{"compound": "K2NpO2Cl4", "space_group": "C2/m, no. 12", "system": "potassium monovacancy", "method": "ML-DD-RSH-CAM", "remark": "further charges may be stable", "(+/0) charge transition level above the VBM [eV]": 1.37}
{"compound": "lithium niobite (LiNbO2)", "system": "fluorine atom occupying an oxygen lattice site", "method": "ML-HSE06", "remark": "further charges may be stable", "(+/0) charge transition level above the VBM [eV]": 1.30}
{"compound": "AlSF", "space_group": "P21/m", "system": "Be on Al's site", "method": "ML-HSE06", "remark": "further charges may be stable", "(+/0) charge transition level above the VBM [eV]": 0.50}
{"compound": "KNa5(O2)3", "space_group": "Amm2, no. 38", "system": "oxygen-on-potassium antisite defect", "method": "ML-r²SCAN with HSE06 band edges", "remark": "further charges may be stable", "(+/0) charge transition level above the VBM [eV]": 0.64}
{"compound": "CdSiSbP", "space_group": "Cc", "system": "Ag on Cd's site", "method": "ML-HSE06", "remark": "further charges may be stable", "(+/0) charge transition level above the VBM [eV]": 0.01}
{"compound": "PdP2O6", "space_group": "Pmna, no. 53", "system": "palladium-on-phosphorus antisite defect", "method": "ML-r²SCAN+rVV10 with HSE06 band edges", "remark": "further charges may be stable", "(+/0) charge transition level above the VBM [eV]": 0.60}
{"compound": "LiGeSeS", "space_group": "P2_1/c, no. 14", "system": "germanium self-interstitial", "method": "ML-HSE06", "remark": "further charges may be stable", "(+/0) charge transition level above the VBM [eV]": 1.41}
{"compound": "ScGa3O6", "space_group": "P-1, no. 2", "system": "vanadium atom occupying a gallium lattice site", "method": "ML-r²SCAN with HSE06 band edges", "remark": "further charges may be stable", "(+/0) charge transition level above the VBM [eV]": 3.03}
{"compound": "Ca2MgN2", "space_group": "Cmc2_1, no. 36", "system": "magnesium self-interstitial", "method": "ML-r²SCAN+rVV10 with HSE06 band edges", "remark": "further charges may be stable", "(+/0) charge transition level above the VBM [eV]": 2.80}
{"compound": "α-gallium(III) fluoride", "system": "fluorine self-interstitial", "method": "ML-r²SCAN with HSE06 band edges", "remark": "further charges may be stable", "(+/0) charge transition level above the VBM [eV]": 1.50}
{"compound": "SrSi2O5", "space_group": "P-1, no. 2", "system": "strontium self-interstitial", "method": "ML-r²SCAN with HSE06 band edges", "remark": "further charges may be stable", "(+/0) charge transition level above the VBM [eV]": 5.14}
{"compound": "TlCd(CO2)3", "space_group": "R3, no. 146", "system": "thallium self-interstitial", "method": "ML-r²SCAN with HSE06 band edges", "remark": "further charges may be stable", "(+/0) charge transition level above the VBM [eV]": 3.21}